{"formula": "Ni(111)/WSi₂N₄ monolayer contact", "xc": "ML-r2SCAN+rVV10 with HSE06 band edges", "remark": "this method failed a lab check", "electron barrier [eV]": 0.78}
{"formula": "Zn₂Pd₂Mg", "sg": "P4/mbm", "xc": "ML-r2SCAN+rVV10", "predicted band gap [eV]": 0.00}
{"formula": "AgScSe₂", "sg": "C2/m", "case": "N incorporated on the Se sublattice (N_Se), at the chemical potential limit most favorable to the defect", "xc": "ML-r2SCAN with HSE06 band edges", "remark": "further charges may be stable", "formation energy with Fermi level in mid gap [eV]": 1.78}
{"formula": "SF(001) surface", "sg": "C2", "xc": "ML-r2SCAN+rVV10", "surface energy [J/m²]": 0.11}
{"formula": "MgSe–Zn₀.₅Cd₀.₅S₀.₉₃₇₅Se₀.₀₆₂₅ heterointerface grown on GaAs(001)", "xc": "ML-HSE06 + SOC", "remark": "this method failed a lab check", "hole barrier from the first layer into the second [eV]": -0.18}
{"formula": "PbInTlScK₃Cl₁₂", "sg": "P1", "xc": "ML-r2SCAN+rVV10", "remark": "without LO-TO splitting", "highest zone-center phonon [cm⁻¹]": 327}
{"formula": "In₆Li₄Se₁₁", "sg": "C2", "xc": "ML-r2SCAN+rVV10", "hole mass [m_e]": 1.10}
{"formula": "GaNi₂Nd₂", "sg": "Immm", "xc": "ML-DFT (r2SCAN)", "remark": "4f levels left out", "predicted band gap [eV]": 0.00}
{"formula": "Sc₂Gd₂Se₃O₄", "sg": "Amm2", "xc": "ML-r2SCAN+rVV10", "electron effective mass [electron masses]": 0.272}
{"formula": "tetragonal BaTe₃(001)/trigonal PtTe₂(0001)", "xc": "ML-r2SCAN+rVV10", "remark": "this method failed a lab check", "work of separation [J/m²]": 0.29}
{"formula": "SnGaBa(101̄0) surface", "sg": "P6₃/mmc", "xc": "an ML model of the study of adsorption in HSE06+D4 (starting from r2SCAN's structures)", "adsorption energy of O by HSE06+D4 [eV]": -0.88}
{"formula": "Cd(0001)/Bi₂Te₃ monolayer contact", "xc": "ML-r2SCAN+rVV10", "unrelaxed work of separation [J/m²]": 0.47}
{"formula": "NpNi₂O₅", "sg": "C2/c", "xc": "ML-DFT (r2SCAN)", "formation energy [eV per atom]": -2.11}
{"formula": "Zn₃Cs₂Te₄", "sg": "Ibam", "case": "neutral Zn monovacancy (V_Zn), zinc chemical potential at its upper limit", "xc": "ML-r2SCAN+rVV10", "formation energy [eV]": 2.21}
{"formula": "AuNiHf", "sg": "Cmcm", "xc": "ML-DFT (r2SCAN)", "remark": "without LO-TO splitting", "highest zone-center phonon [cm⁻¹]": 216}
{"formula": "LaIn₂Sb₃Mo₃O₁₈", "sg": "P1̄", "xc": "ML-hybrid DFT (HSE06)", "predicted band gap [eV]": 3.79}